Machine-learning estimates, not calculations

We ran surrogate HSE06 on Cl in interstitial configuration in charge state +1 in MgO (space group Fm-3m) (rock-salt) and found that its migration barrier is 1.43 eV.

We ran ML-estimated r2SCAN on interstitial nickel diffusion in SiC (space group P63mc) (4H, charge +1) and found that its long-range migration barrier is 1.57 eV.

When W migration by the vacancy mechanism in Ga2O3 (space group C2/m) (β-phase, on Ga's site, paired with a vacancy of Ga, charge -2) is calculated with ML-estimated HSE06, the long-range migration barrier is 2.97 eV.

We ran ML-predicted r2SCAN on argon migration by the interstitial mechanism in CdTe (space group F-43m) (zinc-blende, charge 0) and found that its migration barrier is 0.79 eV.

When Te hopping via vacancies in Al2O3 (space group R-3c) (corundum, on O's site, paired with a vacancy of O, charge -2) is calculated with ML-r2SCAN, the migration barrier is 5.31 eV.

When N_i in the +1 charge state in garnet Y3Al5O12 is calculated with ML-predicted HSE06, the rate-limiting migration barrier is 1.48 eV.

When Fe_i carrying total charge +2 in ZnO (wurtzite) is calculated with surrogate HSE06, the migration barrier is 0.8 eV.

We ran ML-predicted r2SCAN on the +3 state of W interstitial in HfO2 (monoclinic) and found that its migration enthalpy is 2.85 eV.

When the K interstitial in the +1 charge state in bulk hexagonal BN is calculated with ML-estimated r2SCAN, the migration barrier is 0.3 eV.

When vacancy-mediated hafnium diffusion in BAs (space group F-43m) (zinc-blende, on B's site, paired with a vacancy of B, charge -4) is calculated with ML-HSE06, the rate-limiting migration barrier is 3.97 eV.

We ran ML-estimated r2SCAN on mobile interstitial Fe carrying total charge +3 in rhombohedral LaAlO3 and found that its activation energy for migration is 1.6 eV.

We ran ML-HSE06 on Cr_int in the +3 charge state in zinc-blende InP and found that its long-range migration barrier is 1.51 eV.

We ran ML-predicted r2SCAN on mobile interstitial Cu in the -1 charge state in α-quartz SiO2 and found that its kinetic barrier to long-range diffusion is 0.2 eV.

We ran surrogate HSE06 on Nb atom at an interstitial site [+5] in monoclinic ZrO2 and found that its migration enthalpy is 2.12 eV.

When Sr_Zn with a neighbouring V_Zn carrying total charge -2 in ZnTe (space group F-43m) (zinc-blende) is calculated with ML-predicted r2SCAN, the hopping barrier for long-range diffusion is 1.63 eV.

When the interstitial Co atom in charge state +3 in rhombohedral LiTaO3 is calculated with ML-estimated r2SCAN, the migration energy is 2.48 eV.

When I substituting N and migrating via a N vacancy [-1] in β-Si3N4 is calculated with ML-predicted HSE06, the rate-limiting migration barrier is 5.08 eV.

We ran ML-estimated HSE06 on interstitially diffusing Pt carrying total charge +2 in Sc2O3 (space group Ia-3) (bixbyite) and found that its migration energy is 1.84 eV.

We ran surrogate r2SCAN on the Si interstitial [+2] in AlN (wurtzite) and found that its migration barrier is 1.12 eV.

We ran ML-r2SCAN on the -1 state of vacancy-mediated Si_P (V_P partner) in zinc-blende GaP and found that its diffusion barrier is 2.71 eV.

We ran ML-r2SCAN on Ge interstitial in charge state 0 in GaSb (space group F-43m) (zinc-blende) and found that its hopping barrier for long-range diffusion is 0.63 eV.

We ran ML-r2SCAN on the Sn interstitial in charge state -1 in SiGe, ordered as zinc blende (the real alloy is random) and found that its rate-limiting migration barrier is 1.04 eV.

We ran ML-predicted HSE06 on zirconium migration by the interstitial mechanism in YF3 (space group Pnma) (orthorhombic, charge +4) and found that its diffusion barrier is 2.28 eV.

We ran surrogate r2SCAN on P on interstitial sites in the -1 charge state in rutile GeO2 and found that its rate-limiting migration barrier is 1.56 eV.

We ran estimated r2SCAN on interstitial Ge atoms with charge 0 in SnO2 (rutile) and found that its activation energy for migration is 0.58 eV.

When vacancy-mediated Fe_Si (V_Si partner) in the 0 charge state in Si (space group Fd-3m) (diamond-cubic) is calculated with surrogate HSE06, the migration barrier is 1.32 eV.

When Ta_int with charge +4 in GaAs (zinc-blende) is calculated with ML-estimated r2SCAN, the activation energy for migration is 2.08 eV.

When N substituting O and migrating via a O vacancy, q = +3 in tetragonal SrTiO3 is calculated with surrogate r2SCAN, the kinetic barrier to long-range diffusion is 1.05 eV.

We ran ML-predicted HSE06 on the interstitial S atom in charge state -2 in zinc-blende AlAs and found that its rate-limiting migration barrier is 1.35 eV.

We ran surrogate r2SCAN on vacancy-assisted O on Mo sites (with V_Mo) in bcc Mo and found that its activation energy for migration is 1.27 eV.

When diffusing Co interstitials with charge +3 in Cu2O (space group Pn-3m) (cuprite) is calculated with estimated r2SCAN, the energy barrier for diffusion (excluding formation) is 0.82 eV.

We ran estimated r2SCAN on the Al_Si–V_Si complex in C54 TiSi2 and found that its rate-limiting migration barrier is 1.06 eV.